Neither calculated nor measured, every value below is a machine-learned model's estimate of what the named method would find. Some random noise has been added.

For diamond-cubic germanium containing the sodium interstitial attached to a dopant-vacancy complex of composition SV, the trapping energy (energy released when the neutral cluster binds one more neutral interstitial) expected from ML-estimated HSE06 is 2.09 eV.
Within ML-estimated r²SCAN, the relaxed work of separation for Al3Sc(111) on WSi2(001) with fluorine at an areal density of 13.4 nm^-2 where the two meet (remark: not checked against measurements) comes to 0.1 J/m2.
For the Se-Li pair (Se_As–Li_Ga) in CuAu-type In0.5Ga0.5As (ordered alloy phase), the ML-estimated HSE06 E_b (neutral defects, energy released on pairing) is 1.91 eV.
For arsenic on the Si sublattice at an interface site in the VPt/SiGe(110) stack (remark: an idealized interface), the dopant segregation energy (positive if the dopant prefers the semiconductor interior to every interface site) at the ML-estimated r²SCAN level of theory is about -0.8 eV.
The ML-estimated HSE06 binding energy of the complex (positive if bound) for neutral pair from neutral constituents for the (Mg_Zn–Sb_S) defect complex in zincblende ZnS (F4̄3m, #216) is -0.1 eV.
With the ML-estimated HSE06 functional, the Eb (> 0 is attractive) for neutral defects for a nearest-neighbor Moᵢ–Ni_Ge pair in Ge works out to about 1.83 eV.
For the $\mathrm{Au_{i}}$–$\mathrm{Ag_{Ge}}$ complex in diamond-cubic germanium, ML-estimated HSE06 gives the binding energy (positive if they attract) (between neutral defects) as 1.13 eV.
As for selenium at the silicon position paired with carbon at the germanium position in zinc-blende Si0.5Ge0.5 (an ordered alloy), the Eb (neutral pair from neutral constituents, > 0 is attractive) with ML-estimated HSE06 comes out at 1.0 eV.
ML-estimated r²SCAN | the B_i defect placed at the NiB-on-Si(110) interface (remark: an idealized interface) | bulk-to-interface transfer energy (dopant energy at the best interface site minus that in the semiconductor) | -3.38 eV
With ML-estimated HSE06, the binding energy for neutral defects (> 0 is attractive) for the Co–Fe complex (CoGe–FeGe) in zincblende Si0.5Ge0.5 (F-43m, #216, alloy in an ordered configuration) is about 0.58 eV.
ML-estimated r²SCAN relaxed adhesion energy (work per area to split the interface, minimized over which surface keeps the impurity) for TiAl(101)/TaN-terminated Ta2N(11-21) with an amount of zirconium equivalent to 0.50 ML between film and substrate (remark: not checked against measurements): about 2.79 J/m2.
The ML-estimated r²SCAN data give the minimum segregation energy (interface minus semiconductor interior, at the most favourable site) for lithium at an interstitial site at the interface of SiGe(100) with an overlayer of Ga (remark: an idealized interface) as -0.7 eV.
The ML-estimated HSE06 value of the Eb (neutral pair from neutral constituents, positive = bound) for a Ru–vacancy defect pair (Ruᵢ–V_Ge) in α-quartz germanium(IV) oxide is about 10.08 eV.
For substitutional B next to substitutional vanadium in diamond cubic Si, the ML-estimated HSE06 pairing energy (neutral pair from neutral constituents, positive means attraction) is 2.1 eV.
